Hg7P4Br6 (space group No. 14) by ML-r²SCAN+rVV10 -> effective hole mass 1.69 m_e
Ca2TlInAs2F4 (space group P21) by ML-HSEsol (remark: without LO-TO splitting) -> top zone-centre optical mode 398 cm-1
V on AlN(10-10) by ML-r²SCAN -> interfacial energy 2.13 J/m²
P-4m2 Si3Ge(112) [diamond structure (110)] on Cmc21 Cs2S3(110) by ML-r²SCAN+rVV10 (remark: this method failed a lab check) -> ideal work of separation 0.71 J/m²
HfSiO4 with an IrPt overlayer, with 7 interfacial O atoms per nm² by ML-r²SCAN (remark: a learned potential made the glass; this method failed a lab check) -> effective workfunction Φ_eff 6.48 eV
amorphous Co64Zr16Al15Si5 by ML-r²SCAN (remark: a learned potential made the glass) -> per-atom formation energy -0.16 eV per atom
non-crystalline HfO2-SiO2-ZrO2 (37 mol% SiO2 and 16 mol% ZrO2, balance HfO2) by ML-r²SCAN with HSE06's shift (remark: a learned potential made the glass; this method failed a lab check) -> estimated E_g (Tauc) 5.63 eV
non-crystalline Ta2O5-MgO-Sc2O3 (molar ratio 64.1:29.1:6.8) by an ML model of a learned potential -> density (d) 6.09 g/cm3
Ir (space group No. 225), dilute Ba dopant by ML-r²SCAN -> dissolution energy from the elemental solute 5.51 eV
TlFeO(CO3) (space group No. 14), Tl_i diffusion, ion charge: 1, path: the easiest by ML-r²SCAN on a learned potential's paths -> migration barrier 0.24 eV
Y2Cu4Ga3Sn (space group No. 115) by ML-r²SCAN -> formation enthalpy -0.44 eV per atom
non-crystalline ZrO2-TiO2-Bi2O3 (molar ratio 46.1:41.6:12.4) by ML-r²SCAN (remark: a learned potential made the glass) -> low-frequency dielectric constant 26.6